Task: estimate the ML-DFT (r2SCAN) result for VMn4Co10Ge5 in R-3m, #166.
Answer: shear modulus 107 GPa